1. Y2AgAl [Pmma], (101) surface: ML-r2SCAN work function 3.2 eV